Estimates, from a fitted model

Columns: ML-estimated electrical resistivity [μΩ·cm]; ML-estimated linear expansion coefficient [ppm/°C]; ML-estimated room-temperature thermal conductivity [W/(m K)]
Sb$_{7}$Au$_{3}$, 52, 14.7, 16